Estimated by a model fitted to DFT

| Formula | Symmetry | Case | Functional | Remark | Result |
|---|---|---|---|---|---|
| Si2N2O | Cmc2_1 | vacancy on the nitrogen sublattice adjacent to lanthanum on the silicon site | surrogate HSE06 | - | binding energy (positive if they attract) (La_Si(-1) + v_N(+1) → La_Si–v_N(0)) 3.35 eV |
| sapphire (Al2O3) | - | sodium on the aluminum site adjacent to iron on the aluminum site | estimated HSE06 | - | binding energy (positive if they attract) (Fermi level at the conduction band's bottom) -1.32 eV |
| anatase TiO2 | I41/amd | Na on Ti's site next to S on O's site | estimated HSE06 | - | binding energy (positive if they attract) (Na_Ti(-3) + S_O(0) → Na_Ti–S_O(-3)) 0.24 eV |
| bixbyite In2O3 | Ia-3 | Ca on In's site next to W on In's site | estimated HSE06 | - | binding energy (positive if they attract) (Fermi level at the host's own trapped hole's level) 0.61 eV |
| InGaZnO4 | P2/m | Be on Zn's site next to Na on In's site, an ordered alloy | ML-estimated HSE06 | - | binding energy (positive if they attract) (Be_Zn(0) + Na_In(-2) → Be_Zn–Na_In(-2)) 0.09 eV |
| monoclinic HfO2 | - | tin on the hafnium site adjacent to arsenic on the oxygen site | estimated HSE06 | - | binding energy (positive if they attract) (As_O(-1) + Sn_Hf(0) → As_O–Sn_Hf(-1)) 0.73 eV |
| wurtzite AlN | P63mc | As on N's site next to I on N's site | ML-HSE06 | - | binding energy (positive if they attract) (between neutral defects) 0.28 eV |
| baddeleyite (ZrO2) | - | tantalum on the zirconium site adjacent to niobium on the zirconium site | ML-HSE06 | - | binding energy (positive if they attract) (between neutral defects) 0.39 eV |
| 2H-WS2 | - | molybdenum on the tungsten site adjacent to beryllium on the tungsten site | ML-estimated HSE06 | - | binding energy (positive if they attract) (between neutral defects) 0.03 eV |
| GaN | - | silicon on the nitrogen site adjacent to scandium on the gallium site | estimated HSE06 | - | binding energy (positive if they attract) (Sc_Ga(0) + Si_N(0) → Sc_Ga–Si_N(0)) 0.01 eV |
| CaF2 | Fm-3m | C on Ca's site next to interstitial Cu | ML-predicted HSE06 | - | binding energy (positive if they attract) (C_Ca(-3) + Cu_i(-1) → C_Ca–Cu_i(-4)) 3.34 eV |
| 3C-SiC | F-43m | Ca on C's site next to interstitial Ni | surrogate HSE06 | - | binding energy (positive if they attract) (Ca_C(+1) + Ni_i(0) → Ca_C–Ni_i(+1)) 1.54 eV |
| 2H-MoS2 | - | interstitial vanadium atom adjacent to selenium on the sulfur site | estimated HSE06 | - | binding energy (positive if they attract) (Se_S(0) + vanadium_i(+1) → Se_S–vanadium_i(+1)) 0.02 eV |
| GaP | - | interstitial copper atom adjacent to aluminum on the gallium site | ML-predicted HSE06 | - | binding energy (positive if they attract) (Fermi level at the conduction band's bottom) 0.19 eV |
| ZnO | - | yttrium on the zinc site adjacent to tin on the zinc site | estimated HSE06 | shallow levels aren't counted | transition level above valence band (+3/+2) 1.95 eV |
| GaAs | - | zinc on the gallium site adjacent to titanium on the gallium site | ML-estimated HSE06 | - | binding energy (positive if they attract) (Ti_Ga(+1) + Zn_Ga(-1) → Ti_Ga–Zn_Ga(0)) 0.33 eV |
| MgO | - | N_i diffusion, +3 charge state | estimated HSE06 | - | migration barrier 1.43 eV |
| hexagonal BN | - | interstitial chlorine atom adjacent to tin on the boron site | ML-HSE06 | - | binding energy (positive if they attract) (Fermi level at the conduction band's bottom) 0.36 eV |
| bixbyite Sc2O3 | Ia-3 | Co_i diffusion, +3 charge state | ML-r2SCAN | - | migration barrier 2.09 eV |
| diamond cubic Si | Fd-3m | Al on Si's site next to interstitial N | ML-predicted HSE06 | - | binding energy (positive if they attract) (Al_Si(-1) + N_i(+1) → Al_Si–N_i(0)) 1.15 eV |
| β-Si3N4 | P6_3/m | nitrogen-vacancy-assisted migration of nitrogen-site iodine, +3 charge state | surrogate HSE06 | - | migration barrier 4.86 eV |
| α-quartz SiO2 | - | selenium on the oxygen site adjacent to magnesium on the silicon site | estimated HSE06 | - | binding energy (positive if they attract) (Fermi level at mid-gap) 1.52 eV |
| InP | F-43m | Pt migration by the interstitial mechanism, zinc-blende, charge +2 | ML-r2SCAN | - | migration barrier 0.99 eV |
| CdTe | - | interstitial nitrogen atom adjacent to nitrogen on the tellurium site | ML-HSE06 | shallow levels aren't counted | transition level above valence band (+1/0) 0.37 eV |
| α-quartz GeO2 | P3_121 | interstitial manganese atom adjacent to yttrium on the germanium site | surrogate HSE06 | - | binding energy (positive if they attract) (Y_Ge(-1) + Mn_i(+2) → Y_Ge–Mn_i(+1)) 2.22 eV |
| ordered Hf0.5Zr0.5O2 | Pc | tungsten on the hafnium site adjacent to copper on the zirconium site, alloy in an ordered configuration | ML-predicted HSE06 | - | binding energy (positive if they attract) (between neutral defects) 4.88 eV |
| zinc-blende ZnS | F-43m | Sr on Zn's site next to interstitial Fe | ML-predicted HSE06 | shallow levels aren't counted | transition level above valence band (+2/+1) 0.89 eV |
| A-La2O3 | - | interstitial chlorine atom adjacent to tantalum on the lanthanum site | surrogate HSE06 | - | binding energy (positive if they attract) (Ta_La(0) + Cl_i(-1) → Ta_La–Cl_i(-1)) 0.8 eV |
| Rh | - | rhodium-vacancy-assisted migration of rhodium-site rhenium | ML-predicted r2SCAN | - | migration barrier 1.94 eV |
| diamond-cubic C | Fd-3m | carbon-vacancy-assisted migration of carbon-site hafnium, -2 charge state | ML-r2SCAN | - | migration barrier 8.35 eV |
| ZnSe | - | W_i diffusion, neutral | ML-predicted HSE06 | - | migration barrier 1.22 eV |
| 2H-WSe2 | - | niobium on the tungsten site adjacent to calcium on the tungsten site | surrogate HSE06 | shallow levels aren't counted | transition level below conduction band (-2/-3) 0.2 eV |